Surrogate-model predictions

Fm-3m NaI(100) on P-3m1 SnS2(0001); ML-predicted r2SCAN+rVV10; work of separation 0.2 J/m²